Surrogate-model predictions

Q: What does ML-predicted HSE06 hybrid DFT give for the Mn_{Hf}–V_{Hf} complex in baddeleyite-type hafnium oxide (remark: shallow levels aren't counted)?
A: The (4−/5−) defect level below the bottom of the conduction band is 2.82 eV.

Q: What does ML-HSE06 hybrid DFT give for Be on Si's site next to S on O's site in alpha-quartz SiO2 (P3221) (remark: shallow levels aren't counted)?
A: The (0/−) defect level below the bottom of the conduction band is 3.81 eV.

Q: What does ML-HSE06 hybrid DFT give for the P_{O}–Zn_{Hf} complex in monoclinic ordered Hf0.5Zr0.5O2 (Pc, monoclinic) (ordered alloy) (remark: shallow levels aren't counted)?
A: The (6+/5+) defect level below the bottom of the conduction band is 5.23 eV.

Q: What does ML-predicted HSE06 hybrid DFT give for C on Ga's site next to Sn on Ga's site in beta-Ga2O3 (C2/m) (remark: shallow levels aren't counted)?
A: The (3+/2+) defect level below the bottom of the conduction band is 4.15 eV.